ML estimates for possibly hypothetical materials (not calculations).

crystal, functional, remark, barrier height ΦBp [eV]
Ti3Pt/AlGaN2 (0001), ML-r²SCAN with HSE06 band edges, this method failed a lab check, 3.11
AuSb2/O-terminated diamond (111), ML-r²SCAN with HSE06 band edges, this method failed a lab check, 1.31
Ti4P3/InGaAs2 (001), ML-r²SCAN with HSE06 band edges, this method failed a lab check, 0.56
TaNi2/GaN (000-1), ML-r²SCAN with HSE06 band edges, this method failed a lab check, 2.25
TiSi2/AlN (0001), ML-r²SCAN with HSE06 band edges, this method failed a lab check, 3.15
TaN on Ge(110), ML-r²SCAN with HSE06 band edges, this method failed a lab check, 0.05
RhBi/InGaP2 (001), ML-r²SCAN with HSE06 band edges, this method failed a lab check, 0.79
"Lu5Si3/Si (110), with Se segregated at the interface", ML-r²SCAN with HSE06 band edges, this method failed a lab check, 0.81
Ti2Pd3 on AlN(0001), ML-r²SCAN with HSE06 band edges, this method failed a lab check, 2.82
RhTe/Si (001), ML-r²SCAN with HSE06 band edges, this method failed a lab check, 0.54
LuB2/AlGaSb2 (001), ML-r²SCAN with HSE06 band edges, this method failed a lab check, 0.44
Au5Sn/GaAs (001), ML-r²SCAN with HSE06 band edges, this method failed a lab check, 0.46
Au5Sn/CdTe (110), ML-r²SCAN with HSE06 band edges, this method failed a lab check, 0.91
TiSb2 on O-terminated diamond(110), ML-r²SCAN with HSE06 band edges, this method failed a lab check, 2.19
ZrGa2/ZnTe (001), ML-r²SCAN with HSE06 band edges, this method failed a lab check, 0.80
HfPd3/BP (001), ML-r²SCAN with HSE06 band edges, this method failed a lab check, 0.75